compound; space group; system; theory; remark; result
Ca2Cr2SiS6; C2/m; (010) surface, from the bulk band edges; ML-r²SCAN; -; ionization energy 4.46 eV
Ba2PdIn2; C2/m, monoclinic; -; ML-r²SCAN+rVV10; -; formation energy -0.58 eV/atom
crystalline Y3NiC4/amorphous HfSiO4 gate stack, interfacial oxygen 7 nm⁻²; -; -; ML-r²SCAN; "a learned potential made the glass; this method failed a lab check"; effective work function 3.93 eV
zirconium disulfide (ZrS2); P-3m1, trigonal; Sc_Zr, in the growth environment that most promotes this defect; ML-r²SCAN+rVV10 with HSE06 band edges; further charges may be stable; formation energy with Fermi level in mid gap 0.51 eV
In4As3P; Pmm2; interstitial B, in the growth that favours it most; ML-r²SCAN+rVV10 with HSE06 band edges; further charges may be stable; formation energy with Fermi level in mid gap 3.70 eV
Ga0.125Al0.875P–Al0.9375Ga0.0625As0.875P0.125 heterointerface, (110) orientation, at the in-plane lattice constant of GaAs; -; -; ML-HSE06 + SOC; this method failed a lab check; hole barrier from the first layer into the second -0.27 eV
MgSn18S41; P1, triclinic; -; ML-r²SCAN+rVV10; -; mean electron effective mass 0.54 m_e
amorphous Hf0.6La0.4O1.8 gate dielectric on SiGe; -; -; ML-r²SCAN with hybrid band edges; "a learned potential made the glass; this method failed a lab check"; electron barrier 2.21 eV
ordered Zn0.8Cd0.2Te0.8Se0.2; I-4, tetragonal; -; ML-r²SCAN+rVV10 and PBEsol+U; -; electronic permittivity 8.3
KAlF4; P21/m; at 300 K; ML-r²SCAN; -; isotopically pure lattice thermal conductivity 3.12 W/(m K)
Be24C9N4(110) surface; I4/m, tetragonal; -; ML-r²SCAN; -; surface energy 1.66 J/m2
PbTiO3–Ca0.5Pb0.5Zr0.5Sn0.5O3 heterointerface, (001) orientation, at the in-plane lattice constant of PrScO3; -; -; an ML model of a dielectric-dependent hybrid + SOC; this method failed a lab check; electron barrier from the first layer into the second 1.94 eV
Cs2Ba6LaSmGe4S8; P2_1, monoclinic; Sm_La + La_Sm antisite pair, charge: 0; ML-r²SCAN; -; energy to exchange two nearby atoms -0.15 eV
a-SiO2/a-HfO2 interface with Lu–Mo oxide interlayer (cation ratio 50:50); -; -; ML-r²SCAN; "a learned potential made the glass; this method failed a lab check; the HfO2 is largely crystalline"; threshold shift -0.119 V
Au2MnSiS4; Pmn21; -; ML-r²SCAN; -; formation energy -0.52 eV/atom
SrNi4Cu8; I4/mmm, tetragonal; -; ML-r²SCAN; -; shear modulus 53 GPa